Surrogate-model predictions

anatase TiO2, complex of F at a site normally held by O and one Sr atom in place of a host Ti atom at nearest-neighbour separation; ML-estimated HSE06; pair binding energy at total charge +2: 0.27 eV
ZrSiO4 (I41/amd), Ti on Si's site next to interstitial Fe; ML-estimated HSE06 (remark: shallow levels aren't counted); ε(0/-1) referenced to the valence band edge: 5.01 eV
α-Al2O3, interstitial C atom in charge state 0; ML-r2SCAN; migration energy: 2.48 eV
α-quartz SiO2, Mg_Si substitutional defect in the first coordination shell of the Na interstitial; ML-predicted HSE06; reaction energy gain for Mg_Si(-2) + Na_i(+1) → Mg_Si–Na_i(-1): 2.6 eV
alpha-GaN, complex of a Hf atom occupying a Ga site and an extra, interstitial F atom; ML-estimated HSE06 (remark: shallow levels aren't counted); location of ε(+1/0) above the valence band edge: 0.23 eV
3C-SiC, Zr(Si) diffusing via V(Si) with charge +2; ML-estimated HSE06; energy barrier for diffusion (excluding formation): 6.42 eV
Si, Lu_Si bound to a nearest-neighbour Si vacancy [+1], diamond-cubic; surrogate HSE06; long-range migration barrier: 2.41 eV
2H-MoS2 (P63/mmc), selenium replacing a sulfur atom paired with substitutional strontium on the molybdenum sublattice; ML-HSE06; complex binding energy for total charge -1: 0.08 eV
tetragonal GeO2, Cl_O-N_O complex; ML-predicted HSE06 (remark: shallow levels aren't counted); +6/+4 level relative to the VBM: 0.05 eV
β-Ga2O3, Lu on Ga's site next to interstitial Ga; estimated HSE06; binding energy associated with Lu_Ga(0) + Ga_i(+3) → Lu_Ga–Ga_i(+3): 0.3 eV
CuAu-I ordered InGaAs2 (P-4m2), nearest-neighbor pair of the As vacancy and substitutional Fe on the Ga sublattice, an ordered alloy; estimated HSE06; complex binding energy with E_F at the conduction band's bottom: 0.79 eV
diamond-cubic Ge, oxygen substituting for germanium beside indium replacing a germanium atom; ML-HSE06; energy lowering upon pairing, In_Ge(-1) + O_Ge(0) → In_Ge–O_Ge(-1): 1.18 eV
hexagonal La2O3, complex of F occupying one O site and Cr at an interstitial site at nearest-neighbour separation; surrogate HSE06 (remark: shallow levels aren't counted); 0/-1 transition level relative to the CBM (downward): 0.55 eV
baddeleyite (zirconium dioxide), complex of an interstitial vanadium atom and tungsten at the zirconium position; estimated HSE06 (remark: shallow levels aren't counted); transition level ε(+5/+4) measured from the VBM: 1.94 eV
m-HfO2, one Sr atom in place of a host Hf atom with Al at a site normally held by Hf as its nearest neighbour; ML-predicted HSE06; complex binding energy for total charge -3: 0.22 eV
β-Si3N4, Sr_Si-C_i complex; ML-predicted HSE06; binding energy of the -2 complex: 1.02 eV
wurtzite AlN, complex of Li at an interstitial site and one Hf atom in place of a host Al atom at nearest-neighbour separation; estimated HSE06; fixed-charge binding energy for Hf_Al(-1) + Li_i(+1) → Hf_Al–Li_i(0): 1.34 eV
C (Fd-3m), Cd_C-V_C pair carrying total charge -2, diamond-cubic; surrogate r2SCAN; activation energy for migration: 9.29 eV
bixbyite In2O3, Na on the In site next to an extra, interstitial H atom; surrogate HSE06; binding energy (attraction positive) for Na_In(-2) + H_i(+1) → Na_In–H_i(-1): 1.39 eV
zinc-blende SiGe (F-43m), As on Ge's site next to C on Si's site, an ordered alloy; estimated HSE06; binding energy when E_F lies at the conduction band's bottom: 0.19 eV
zinc-blende GaAs, Mn replacing a Ga atom paired with N on the As site; estimated HSE06; binding energy, neutral complex from neutral partners: 0.37 eV
zinc-blende ZnSe, Pd interstitial with charge 0; estimated HSE06; migration barrier: 0.4 eV
BN (F-43m), La_B-F_i pair; estimated HSE06; binding energy of the 0 complex: 1.72 eV
BeO, Te_O bound to a nearest-neighbour O vacancy in charge state +2, wurtzite; ML-predicted HSE06; migration enthalpy: 3.96 eV